Surrogate-model predictions

wurtzite gallium(III) nitride, Ga-site Mo paired with N-site P / surrogate hybrid DFT (HSE06) / pair binding energy for neutral defects (energy cost of separating the pair): 0.45 eV
monoclinic hafnia (P2₁/c), Hf-site Be paired with Hf-site Ta / ML-hybrid DFT (HSE06) / pair binding energy for Fermi level at the host's own trapped hole's level (energy cost of separating the pair): -0.02 eV
zinc-blende gallium(III) phosphide, Ga-site Ca paired with Ga-site Re / ML-estimated hybrid DFT (HSE06) / pair binding energy for Ca_Ga⁻¹ + Re_Ga⁺¹ ⇌ (Ca_Ga-Re_Ga)⁰ (energy cost of separating the pair): 0.51 eV
2H-MoS2 (P63/mmc), Sc on Mo's site next to W on Mo's site / ML-estimated hybrid DFT (HSE06) / pair binding energy for Sc_Mo⁻² + W_Mo⁰ ⇌ (Sc_Mo-W_Mo)⁻² (energy cost of separating the pair): -0.07 eV
hafnium orthosilicate (I4₁/amd), Si-site Sc paired with antisite Si on the Hf sublattice / ML-estimated hybrid DFT (HSE06) / pair binding energy for Fermi energy at mid-gap (energy cost of separating the pair): 0.83 eV
monoclinic zirconium dioxide, Zr-site Cd paired with Zr-site Si / estimated hybrid DFT (HSE06) / pair binding energy for Cd_Zr⁺¹ + Si_Zr⁺¹ ⇌ (Cd_Zr-Si_Zr)⁺² (energy cost of separating the pair): 0.59 eV
zinc-blende gallium(III) arsenide, antisite As on the Ga sublattice paired with the Ni interstitial / ML-predicted hybrid DFT (HSE06) / pair binding energy for As_Ga⁺¹ + Niᵢ⁰ ⇌ (As_Ga-Niᵢ)⁺¹ (energy cost of separating the pair): 0.26 eV
zinc-blende InP (F-43m), Hf on In's site next to a vacancy of P / ML-hybrid DFT (HSE06) / pair binding energy for neutral defects (energy cost of separating the pair): 0.84 eV
wurtzite AlN (P63mc), Fe on Al's site next to La on Al's site / estimated hybrid DFT (HSE06) / pair binding energy for Fe_Al⁰ + La_Al⁺¹ ⇌ (Fe_Al-La_Al)⁺¹ (energy cost of separating the pair): 0.49 eV
CuAu-I ordered GaInAs₂, In-site Mo paired with In-site Nb, modeled as an ordered alloy / ML-predicted hybrid DFT (HSE06) / pair binding energy for Mo_In⁺¹ + Nb_In⁺² ⇌ (Mo_In-Nb_In)⁺³ (energy cost of separating the pair): -0.45 eV
germanium-I, O interstitial paired with the O interstitial / estimated hybrid DFT (HSE06) / pair binding energy for Oᵢ⁰ + Oᵢ⁰ ⇌ (Oᵢ-Oᵢ)⁰ (energy cost of separating the pair): 0.6 eV
β-Ga2O3 (C2/m), Se on O's site next to W on Ga's site / surrogate hybrid DFT (HSE06) / pair binding energy for Se_O⁰ + W_Ga⁺² ⇌ (Se_O-W_Ga)⁺² (energy cost of separating the pair): -0.05 eV
beta-silicon nitride, Si-site La paired with Si-site Li / ML-predicted hybrid DFT (HSE06) / pair binding energy for La_Si⁰ + Li_Si⁻¹ ⇌ (La_Si-Li_Si)⁻¹ (energy cost of separating the pair): 2.07 eV
3C-silicon carbide, Si-site Ba paired with C-site Be / estimated hybrid DFT (HSE06) / pair binding energy for Ba_Si⁰ + Be_C⁻¹ ⇌ (Ba_Si-Be_C)⁻¹ (energy cost of separating the pair): 2.46 eV
α-Al2O3 (R-3c), Hf on Al's site next to interstitial Cu / surrogate hybrid DFT (HSE06) / pair binding energy for Hf_Al⁰ + Cuᵢ⁻¹ ⇌ (Hf_Al-Cuᵢ)⁻¹ (energy cost of separating the pair): 1.84 eV
sinoite (disilicon dinitride oxide), N-site F paired with Si-site Na / ML-estimated hybrid DFT (HSE06) / pair binding energy for neutral defects (energy cost of separating the pair): 6.44 eV